Surrogate-model predictions for materials that may not exist

With ML-DFT-r2SCAN, we obtain for La3Ni4Ag2 (C2/m, No. 12) a transverse speed of sound of 1.6 km s⁻¹.
Calculations on Si3Tc15IrW4 (P4/nmm, No. 129) with ML-DFT-r2SCAN yield a transverse speed of sound of 3.3 km s⁻¹.
Calculations on BaCu(CO3)F2 (Pbcm) with ML-DFT-r2SCAN yield a transverse speed of sound of 2.6 km s⁻¹.
With ML-DFT-r2SCAN, we obtain for HfZr2C3 (C2/m, No. 12) a transverse speed of sound of 4.6 km s⁻¹.
With ML-DFT-r2SCAN, we obtain for Ca2MnPd3Ni4 (P-4m2, No. 115) a transverse speed of sound of 2.4 km s⁻¹.
With ML-DFT-r2SCAN, we obtain for ZrW (P4/nmm) a transverse speed of sound of 2.4 km s⁻¹.
Calculations on V2Si12H2C12S3O (I4/mmm, No. 139) with ML-DFT-r2SCAN yield a transverse speed of sound of 5.1 km s⁻¹.
Calculations on Zr3Zn2Ge4 (C2/m, No. 12) with ML-DFT-r2SCAN yield a transverse speed of sound of 2.9 km s⁻¹.
Calculations on BaSrInSbSe6 (F-43m, No. 216) with ML-DFT-r2SCAN yield a transverse speed of sound of 1.9 km s⁻¹.
Calculations on La2YTe3 (C2/m) with ML-r2SCAN+rVV10 yield a transverse speed of sound of 1.9 km s⁻¹.
With ML-r2SCAN+rVV10, we obtain for RhLaBi6 (P4/mmm) a transverse speed of sound of 1.14 km s⁻¹.
Calculations on Ca10MnCo2Ru3Au8 (R3m, No. 160) with ML-DFT-r2SCAN yield a transverse speed of sound of 1.8 km s⁻¹.
With ML-DFT-r2SCAN, we obtain for YZr2Mn2Cu2Si2C (Cm, No. 8) a transverse speed of sound of 3.6 km s⁻¹.
Calculations on Nb2Zn3Al (R-3m, No. 166) with ML-DFT-r2SCAN yield a transverse speed of sound of 3.8 km s⁻¹.
With ML-DFT-r2SCAN, we obtain for Mn6CoTe2 (P-62m) a transverse speed of sound of 2.3 km s⁻¹.
Calculations on CaZrNb2O8 (P2_1/c, No. 14) with ML-DFT-r2SCAN yield a transverse speed of sound of 3.5 km s⁻¹.
With ML-r2SCAN+rVV10, we obtain for YSb (Fm-3m, No. 225) a transverse speed of sound of 2.7 km s⁻¹.
With ML-r2SCAN+rVV10, we obtain for Ba2P2S5 (Pca2_1, No. 29) a transverse speed of sound of 2.1 km s⁻¹.
With ML-r2SCAN+rVV10, we obtain for Ba2MgIn2P4 (C2/m, No. 12) a transverse speed of sound of 2.4 km s⁻¹.
Calculations on SrScBi (I4/mmm) with ML-r2SCAN+rVV10 yield a transverse speed of sound of 2.1 km s⁻¹.
Calculations on Pd6In2P (Fm-3m, No. 225) with ML-DFT-r2SCAN yield a transverse speed of sound of 1.7 km s⁻¹.
Calculations on GaFe4TcPt16 (I4_1/amd, No. 141) with ML-DFT-r2SCAN yield a transverse speed of sound of 2.2 km s⁻¹.
Calculations on V3ReAl2C2 (C2/m, No. 12) with ML-DFT-r2SCAN yield a transverse speed of sound of 4.4 km s⁻¹.
With ML-DFT-r2SCAN, we obtain for Ca3Cu2Zn7 (R-3m, No. 166) a transverse speed of sound of 2.4 km s⁻¹.
With ML-r2SCAN+rVV10, we obtain for CeMg2Bi2 (P-3m1, No. 164) a transverse speed of sound of 1.9 km s⁻¹.
Calculations on Ba2EuNbO6 (C2/c, No. 15) with ML-DFT-r2SCAN yield a transverse speed of sound of 2.8 km s⁻¹.
With ML-r2SCAN+rVV10, we obtain for Ba15Bi4Sb3P2 (P1) a transverse speed of sound of 1.5 km s⁻¹.
With ML-DFT-r2SCAN, we obtain for La4CuSe3 (Cmmm, No. 65) a transverse speed of sound of 2.1 km s⁻¹.
With ML-DFT-r2SCAN, we obtain for La9Sc3N2 (P-3m1, No. 164) a transverse speed of sound of 2.0 km s⁻¹.
With ML-DFT-r2SCAN, we obtain for Sr5Zr3Ga20Ir4Pd8 (Amm2, No. 38) a transverse speed of sound of 2.3 km s⁻¹.
Calculations on Ba2Te3 (P-3m1) with ML-r2SCAN+rVV10 yield a transverse speed of sound of 1.3 km s⁻¹.
Calculations on Lu5SiS5 (C2/m, No. 12) with ML-DFT-r2SCAN yield a transverse speed of sound of 2.8 km s⁻¹.